The (110) surface plane of cubic Sr2GaNbO6 in Fm-3m (from the bulk band edges) was studied in ML-r2SCAN, where its E_vac − E_VBM equals 6.86 eV.

triclinic La3Sn3W3N13 in P-1 was studied in ML-HSE06, where its high-frequency dielectric constant ε∞ equals 6.16.